Task: estimate the ML-r2SCAN meta-GGA result for amorphous Si63Hf21B16 oxide (remark: a learned potential made the glass).
Answer: εs 5.5

Q: What does ML-r2SCAN meta-GGA give for Tc2MgHf2Ca3O12 (No. 2)?
A: The heat of formation is -3.0 eV atom⁻¹.